Surrogate-model predictions

Compound, Theory, Remark, Work of separation [J/m²]
Ni(001) on Al-ended AlB2(0001) (aluminium diboride structure), ML-predicted r2SCAN+rVV10, "this method has passed no lab check, and failed one on pairs that react", 5.22
orthorhombic SrSn(010) deposited on hexagonal WSe₂(0001), ML-predicted r2SCAN+rVV10, this method failed a lab check: work of separation, 0.66
Fm-3m GeTe(100) on F-43m SiC(110), ML-predicted r2SCAN+rVV10, -, 1.57
tetragonal MnGa(001) deposited on orthorhombic SrRuO₃(010), ML-predicted r2SCAN+rVV10, -, 4.99
tetragonal BaTe₃(100) deposited on cubic AlP(111)B, ML-predicted r2SCAN+rVV10, -, 0.77
fcc Au(111) deposited on rhombohedral RbNdS₂(101̄4), ML-predicted r2SCAN+rVV10, this method failed a lab check: work of separation, 0.75
hexagonal Zr(101̄0) deposited on tetragonal Mo₅Ge₃(100), ML-predicted r2SCAN+rVV10, -, 3.65
L12 ScRh₃(110) deposited on fcc Pt(111), ML-predicted r2SCAN+rVV10, -, 4.12
P63/mmc Ti2GaN(0001) on P-3m1 Mg3Nb6O11(0001), ML-predicted r2SCAN+rVV10, this method failed a lab check: work of separation, 1.51
rhombohedral Bi₂Te₃(0001) deposited on chalcopyrite CaGeN₂(001), ML-predicted r2SCAN+rVV10, -, 0.49
tetragonal Hf₂Si(001) deposited on perovskite Ti₃AlC(100), ML-predicted r2SCAN+rVV10, -, 4.33
Rh(001) on WB(112) (α-MoB structure), ML-predicted r2SCAN+rVV10, "this method has passed no lab check, and failed one on pairs that react", 5.05
orthorhombic AuSn₄(001) deposited on xenotime TbPO₄(110), ML-predicted r2SCAN+rVV10, this method failed a lab check: work of separation, 0.41
tetragonal ZrO₂(100) deposited on cubic SrO(100), ML-predicted r2SCAN+rVV10, -, 1.82
cubic BaNbO₃(111) deposited on trigonal Pd₃P₂S₈(0001), ML-predicted r2SCAN+rVV10, this method failed a lab check: work of separation, 0.74
Pu2C3-type Y₂C₃(110) deposited on rock-salt LiI(110), ML-predicted r2SCAN+rVV10, this method failed a lab check: work of separation, 0.83
Im-3m Li(110) on Cmc21 Al4CO4(010), ML-predicted r2SCAN+rVV10, this method failed a lab check: work of separation, 1.14
cubic MgPd(110) deposited on tetragonal Na₂HgO₂(110), ML-predicted r2SCAN+rVV10, this method failed a lab check: work of separation, 1.69
ZrSi2-type HfGe₂(010) deposited on tetragonal TiAl₃(101), ML-predicted r2SCAN+rVV10, -, 2.8
I4/mcm Co2B(101) on Pm-3n Mo3Ga(100), ML-predicted r2SCAN+rVV10, -, 4.51
hexagonal Ti₅Si₃(101̄0) deposited on tetragonal InBi(102), ML-predicted r2SCAN+rVV10, -, 2.21
anti-ThCr2Si2-type Gd₂BiO₂(103) deposited on orthorhombic SnS(100), ML-predicted r2SCAN+rVV10, this method failed a lab check: work of separation, 0.58
Zr(0001) on W2C(111) (ζ-Fe2N structure), ML-predicted r2SCAN+rVV10, "this method has passed no lab check, and failed one on pairs that react", 4.35
oP₁₀-CrB₄(101) deposited on orthorhombic BaTiO₃(100), ML-predicted r2SCAN+rVV10, this method failed a lab check: work of separation, 1.83